Estimates, from a fitted model

Columns: ML-estimated volume per atom [Å³ per atom]; ML-estimated formation enthalpy [eV/at.]
Cs₂Ca₃Ni₆S₁₀ = 21.9, -1.12
Rb₂KCu₂H₅C₄O₁₄ = 12.34, -1.47
ZnH10B4S2O2 = 11.03, -0.55
Be3V2H4O10 = 9.97, -2.16
Dy₂Mo₂.₉₈W₀.₀₂H₂Se₂O₁₇ [#11] = 13.09, -2.04
C₁₀ClOF₄ = 12.74, -0.41
CaCuSn = 22.4, -0.45
ordered Mg₁.₅Cd₀.₅Pt = 18.04, -0.63
Eu₂CsCl₅O = 26.7, -2.63
K₃YGe₃H₂O₁₀ [#62] = 14.81, -2.19
RbLi6BiN6 = 12.17, -0.30
Cr(IO₄)F [#15] = 13.72, -1.34
PbH₅C₄O₂I₀.₁Cl₀.₉ = 12.34, -0.38
Rb₂ZnK₂Br₂O₄ = 23.5, -1.54
O5PbS2 = 14.69, -1.34
Ta2.7Nb0.3Si = 16.64, -0.39
TlBa2NdCu2O7 = 14.64, -2.10
RbSi₃H₄IO₈ = 14.44, -2.19
CeCr5H7BrO15 = 10.41, -1.88
YbIn₂Co₃ = 16.75, -0.22
NaBSe₃ = 23.1, -0.54
Ca₃TeS₂O₁₂ = 13.06, -2.33
Si₄Pt₃ = 15.59, -0.53
ErSbO = 20.2, -2.34